crystal; symmetry; system; method; remark; result
Rh2ZrS5; P-1; -; ML-r2SCAN+rVV10; without LO-TO splitting; highest phonon wavenumber at q = 0 (without LO–TO splitting) 405 cm^-1
Ca3V7Si4; C2/m; (112)-oriented surface; ML-r2SCAN; -; S adsorption energy (r2SCAN) -3.45 eV
orthorhombic MoO3(100) covered by cubic SrZrO3(110); -; -; ML-r2SCAN+rVV10 with HSE06 band edges; -; valence band offset of SrZrO3 with respect to MoO3 2.05 eV
amorphous Lu0.8Hf0.2O1.6 in contact with 4H-SiC; -; -; ML-r2SCAN with hybrid band edges; "a learned potential made the glass; this method failed a lab check"; conduction band offset (Lu0.8Hf0.2O1.6 minus 4H-SiC) 0.19 eV
amorphous Ge56Se39S5; -; -; ML-r2SCAN+D3; a learned potential made the glass; energy of formation -0.07 eV/atom
Li2U3Cl9; C2/m; -; ML-r2SCAN+rVV10; -; effective mass (holes) 8.9 m0
SrThO3; R3c; -; ML-HSE06; -; formation enthalpy -3.47 eV/atom
PbSn0.5Ti0.5O3/NaSbO3 on Ba0.5Pb0.5TiO3(001); -; -; an ML model of a dielectric-dependent hybrid + SOC; this method failed a lab check; conduction band offset of NaSbO3 with respect to PbSn0.5Ti0.5O3 -1.73 eV
LuHgBa; P-62m; (10-10)-oriented surface; ML-r2SCAN; -; surface energy γ 0.59 J m⁻²
Zn6OsAl; Pm-3; (111) surface; ML-r2SCAN; -; work function Φ 4.32 eV
amorphous Mg52Sb23Se25; -; -; ML-r2SCAN; a learned potential made the glass; static dielectric constant ε0 15.6
amorphous La0.6Sr0.4O1.3 in contact with Si; -; -; ML-r2SCAN with hybrid band edges; "a learned potential made the glass; this method failed a lab check"; conduction band offset (La0.6Sr0.4O1.3 minus Si) 1.31 eV
Be2MnTa2O8; R-3m; (11-23)-oriented surface; ML-RPBE; -; E_ads(O) from RPBE 1.45 eV
C2/m NbAs2(001) on Pm-3m TiCu3(110); -; -; ML-r2SCAN+rVV10; this method failed a lab check; work of separation 3.63 J m⁻²
amorphous Sn7Sb17Se76; -; -; ML-r2SCAN+rVV10; a learned potential made the glass; material density 4.86 g/cm3
In5BN4; I4/m; neutral V_{N}, under nitrogen-rich conditions; ML-r2SCAN; -; ΔEf 0.38 eV
Fr2NpO2Br4; P21/c; -; ML-r2SCAN+U; -; predicted band gap Eg 1.84 eV
Y2AlNi; Amm2; (001)-oriented surface; ML-RPBE; -; ΔE_CO* (RPBE) -1.85 eV
glassy Si0.89Ta0.11OxNy (N/(N+O) = 0.07); -; -; ML-r2SCAN; a learned potential made the glass; energy of formation -2.74 eV/atom
film of orthorhombic Ag2BaSnSe4(001) on monoclinic As2Se3(010); -; -; ML-r2SCAN+rVV10; this method failed a lab check; work of separation 0.31 J m⁻²
Ge4PtW3; P4/mmm; -; ML-r2SCAN; -; bulk resistivity at room temperature 40.2 micro-ohm cm
orthorhombic CaTiO3(001) covered by orthorhombic BaI2(101); -; -; ML-r2SCAN+rVV10 with HSE06 band edges; -; valence band offset of BaI2 with respect to CaTiO3 1.41 eV
Li2Sc2CO2; R-3m; -; ML-r2SCAN; -; bulk modulus 135 GPa
FeIr2Pt; I-4m2; (112)-oriented surface; ML-r2SCAN; -; surface energy γ 2.23 J m⁻²